Estimates for ideal, clean interfaces

Q: What does surrogate r2SCAN+rVV10 give for Pm-3m TaIr3(100) on I4/mmm Sr4As2O(001) (remark: this method failed a lab check: work of separation)?
A: The ideal work of separation (W_sep) is 1.9 J/m2.

Task: estimate the surrogate r2SCAN+rVV10 result for P63/mmc WS2(0001) on P21/c Sr2B2O5(001).
Answer: ideal work of separation (W_sep) 0.4 J/m2

Task: estimate the surrogate r2SCAN+rVV10 result for half-Heusler NbFeSb(110)/α-NaFeO2-type KBiS2(10-14).
Answer: ideal work of separation (W_sep) 1.3 J/m2

Task: estimate the surrogate r2SCAN+rVV10 result for monoclinic Co2Al9(101)/face-centered cubic Pt(100).
Answer: ideal work of separation (W_sep) 5.2 J/m2

Q: What does surrogate r2SCAN+rVV10 give for cubic ScS(100)/monoclinic YTaO4(001) (remark: this method failed a lab check: work of separation)?
A: The ideal work of separation (W_sep) is 1.6 J/m2.

Task: estimate the surrogate r2SCAN+rVV10 result for tetragonal AlGaAs2(001) [zincblende (100)]/orthorhombic AgCuS(110).
Answer: ideal work of separation (W_sep) 1.1 J/m2

Task: estimate the surrogate r2SCAN+rVV10 result for Pm-3m LaPd3(111) on Pm-3m NdZn(111).
Answer: ideal work of separation (W_sep) 2.5 J/m2

Task: estimate the surrogate r2SCAN+rVV10 result for HfGeO4(112) covered by Pb(001) (remark: this method failed a lab check: a work of adhesion's change between two substrates).
Answer: separation work 0.9 J/m2

Q: What does surrogate r2SCAN+rVV10 give for rhombohedral RbPrSe2(10-11)/tetragonal CdSiAs2(110)?
A: The ideal work of separation (W_sep) is 0.3 J/m2.

Task: estimate the surrogate r2SCAN+rVV10 result for I4/mcm Hf2Ge(101) on P4/mmm MnIr(112).
Answer: ideal work of separation (W_sep) 4 J/m2

Task: estimate the surrogate r2SCAN+rVV10 result for TaN-terminated tungsten carbide-type TaN(10−11) covered by Mg(0001) (remark: this method has passed no lab check, and failed one on pairs that react).
Answer: separation work 2.5 J/m2

Task: estimate the surrogate r2SCAN+rVV10 result for tetragonal TiAl3(101)/orthorhombic InSbS3(001) (remark: this method failed a lab check: work of separation).
Answer: ideal work of separation (W_sep) 2.4 J/m2

Q: What does surrogate r2SCAN+rVV10 give for defect chalcopyrite ZnAl2Se4(100)/cubic CsPbCl3(100)?
A: The ideal work of separation (W_sep) is 0.3 J/m2.

Q: What does surrogate r2SCAN+rVV10 give for cubic Laves phase YRh2(100)/cubic Nb3Sn(100)?
A: The ideal work of separation (W_sep) is 4.6 J/m2.

Task: estimate the surrogate r2SCAN+rVV10 result for hexagonal Nb3S4(10-10)/face-centered cubic Pt(100).
Answer: ideal work of separation (W_sep) 2.7 J/m2

Q: What does surrogate r2SCAN+rVV10 give for hexagonal Hf3Al3C5(0001)/hexagonal YB2(10-11)?
A: The ideal work of separation (W_sep) is 2.4 J/m2.